Estimates from a network trained on simulations for materials that may not exist (not calculations).

a-SiMgON (34.1 at.% Si, 4.7 at.% Mg, 38 at.% O and 23.3 at.% N); ML-r2SCAN (remark: a learned potential made the glass); static dielectric constant 6.38
amorphous tantalum lithium oxide (Li/(Ta+Li) = 0.3); ML-r2SCAN (remark: a learned potential made the glass); static dielectric constant 17.6
amorphous Si49La29B17Zr5 oxynitride with 40% N; ML-r2SCAN (remark: a learned potential made the glass); static dielectric constant 13.1
a-Te-Zn (29 at.% Zn, balance Te); ML-r2SCAN (remark: a learned potential made the glass); static dielectric constant 23.2
amorphous Zr86Ca14 oxynitride with 39% N; ML-r2SCAN (remark: a learned potential made the glass); static dielectric constant 26.1
amorphous zirconium lead bismuth tellurium oxide (Pb/(Zr+Pb+Bi+Te) = 0.26, Bi/(Zr+Pb+Bi+Te) = 0.19, Te/(Zr+Pb+Bi+Te) = 0.19); ML-r2SCAN (remark: a learned potential made the glass); static dielectric constant 20.6
amorphous barium silicon oxide (Si/(Ba+Si) = 0.45); ML-r2SCAN (remark: a learned potential made the glass); static dielectric constant 11.5
amorphous Hf55Au45 oxide; ML-r2SCAN (remark: a learned potential made the glass); static dielectric constant 18.3
amorphous tantalum niobium aluminum silicon oxide (Nb/(Ta+Nb+Al+Si) = 0.15, Al/(Ta+Nb+Al+Si) = 0.1, Si/(Ta+Nb+Al+Si) = 0.08); ML-r2SCAN (remark: a learned potential made the glass); static dielectric constant 15.8
amorphous Al51P24B16Si9 oxide; ML-r2SCAN (remark: a learned potential made the glass); static dielectric constant 5.30
a-SiMgON (37.8 at.% Si, 5.2 at.% Mg, 9.7 at.% O and 47.4 at.% N); ML-r2SCAN (remark: a learned potential made the glass); static dielectric constant 8.5
amorphous Si57B31La12 oxide; ML-r2SCAN (remark: a learned potential made the glass); static dielectric constant 5.65
a-SiBON (33.5 at.% Si, 1.8 at.% B, 55 at.% O and 9.7 at.% N); ML-r2SCAN (remark: a learned potential made the glass); static dielectric constant 4.30
amorphous tantalum titanium germanium oxide (Ti/(Ta+Ti+Ge) = 0.28, Ge/(Ta+Ti+Ge) = 0.08); ML-r2SCAN (remark: a learned potential made the glass); static dielectric constant 19.6
a-B-Nb-Ge-N (31 at.% Nb, 19 at.% Ge and 15 at.% N, balance B, density 2.041 g/cm³); ML-r2SCAN (remark: a learned potential made the glass); static dielectric constant 16.9
amorphous Lu64Al19Na17 oxide; ML-r2SCAN (remark: a learned potential made the glass); static dielectric constant 12.9
amorphous silicon sodium oxide (Na/(Si+Na) = 0.27); ML-r2SCAN (remark: a learned potential made the glass); static dielectric constant 5.11
amorphous scandium lead hafnium oxide (Pb/(Sc+Pb+Hf) = 0.44, Hf/(Sc+Pb+Hf) = 0.1); ML-r2SCAN (remark: a learned potential made the glass); static dielectric constant 21.5
amorphous indium magnesium oxide (In0.76Mg0.24O1.38); ML-r2SCAN (remark: a learned potential made the glass); static dielectric constant 14.8
a-Se-Si-Ge (30 at.% Si and 24 at.% Ge, balance Se); ML-r2SCAN (remark: a learned potential made the glass); static dielectric constant 11.4
a-Se-W-Ti (23 at.% W and 16 at.% Ti, balance Se); ML-r2SCAN (remark: a learned potential made the glass); static dielectric constant 16.3
amorphous Mo77Na19Ca4 oxynitride with 8% N; ML-r2SCAN (remark: a learned potential made the glass); static dielectric constant 12.6
a-Ge-Te-Se-S (34 at.% Te, 18 at.% Se and 3 at.% S, balance Ge); ML-r2SCAN (remark: a learned potential made the glass); static dielectric constant 24.6
amorphous Sb24Ge4Si65Te7; ML-r2SCAN (remark: a learned potential made the glass); static dielectric constant 18.4